At the ML-r2SCAN with HSE06 band edges level, Pt3Ga on Ga2AsP(001) (remark: this method failed a lab check) shows an electron barrier of 1.17 eV.

At the ML-r2SCAN with HSE06 band edges level, the diamond(110)–VAu$_2$ interface (remark: this method failed a lab check) shows an electron barrier of 4.08 eV.

At the ML-r2SCAN with HSE06 band edges level, the GaP(110)–Ru$_2$P interface (remark: this method failed a lab check) shows an electron barrier of 1.13 eV.

At the ML-r2SCAN with HSE06 band edges level, the GaAs(001)–CrB interface (remark: this method failed a lab check) shows an electron barrier of 0.63 eV.

According to ML-r2SCAN with HSE06 band edges, the CdS(10$\bar{1}$0)–Ta$_2$Ni interface (remark: this method failed a lab check) has an electron barrier of 0.12 eV.

According to ML-r2SCAN with HSE06 band edges, the Si(110)–ScPd interface (remark: this method failed a lab check) has an electron barrier of 0.35 eV.

At the ML-r2SCAN with HSE06 band edges level, ErSi on β-Ga2O3(001) (remark: this method failed a lab check; 4f levels left out) shows an electron barrier of -0.11 eV.

At the ML-r2SCAN with HSE06 band edges level, the Cd$_2$SeTe(001)–Zr$_5$Ge$_3$ interface (remark: this method failed a lab check) shows an electron barrier of -0.06 eV.

According to ML-r2SCAN with HSE06 band edges, the CdSe(10$\bar{1}$0)–YC$_2$ interface (remark: this method failed a lab check) has an electron barrier of -0.34 eV.

According to ML-r2SCAN with HSE06 band edges, the Si(001)–VCoSi interface, with As segregation (remark: this method failed a lab check) has an electron barrier of 0.50 eV.

At the ML-r2SCAN with HSE06 band edges level, TiPt3 on H-terminated diamond(110) (remark: this method failed a lab check) shows an electron barrier of 4.91 eV.

According to ML-r2SCAN with HSE06 band edges, the Si(001)–NiZn interface (remark: this method failed a lab check) has an electron barrier of 0.48 eV.

At the ML-r2SCAN with HSE06 band edges level, the Ga$_2$AsP(001)–HfN interface (remark: this method failed a lab check) shows an electron barrier of 1.10 eV.

At the ML-r2SCAN with HSE06 band edges level, the Si(110)–TaAl$_3$ interface (remark: this method failed a lab check) shows an electron barrier of 0.45 eV.

According to ML-r2SCAN with HSE06 band edges, the InP(001)–Ti$_3$Pd$_5$ interface (remark: this method failed a lab check) has an electron barrier of 0.35 eV.

According to ML-r2SCAN with HSE06 band edges, the ZnSe(110)–NbGa$_3$ interface (remark: this method failed a lab check) has an electron barrier of 0.86 eV.

According to ML-r2SCAN with HSE06 band edges, the Si(001)–Ta$_3$B$_4$ interface, with Zr segregation (remark: this method failed a lab check) has an electron barrier of 0.44 eV.

According to ML-r2SCAN with HSE06 band edges, the InAlAs$_2$(001)–Hf$_2$Ni interface (remark: this method failed a lab check) has an electron barrier of 0.51 eV.

According to ML-r2SCAN with HSE06 band edges, the InGaAs$_2$(001)–Zr$_2$Pd interface (remark: this method failed a lab check) has an electron barrier of -0.18 eV.

According to ML-r2SCAN with HSE06 band edges, Ru2B3 on Ge(001) (remark: this method failed a lab check) has an electron barrier of 0.56 eV.

According to ML-r2SCAN with HSE06 band edges, the Ga$_2$AsSb(001)–MoB interface (remark: this method failed a lab check) has an electron barrier of 0.14 eV.

According to ML-r2SCAN with HSE06 band edges, the GaN(10$\bar{1}$0)–ErAs interface (remark: this method failed a lab check; 4f levels left out) has an electron barrier of 1.00 eV.

At the ML-r2SCAN with HSE06 band edges level, the N-terminated diamond(001)–Hf$_5$Si$_3$ interface (remark: this method failed a lab check) shows an electron barrier of 3.41 eV.

At the ML-r2SCAN with HSE06 band edges level, the Si(001)–Ca$_2$N interface (remark: this method failed a lab check) shows an electron barrier of 0.41 eV.